# Approximate values from a learned model (not calculations)

ML-DFT (r2SCAN) predicts that tetragonal Co<sub>3</sub>CrGa<sub>4</sub>Nb<sub>4</sub>Ta (P4/mmm, #123) has an imaginary part of the interband dielectric function at 0.5 eV of 49.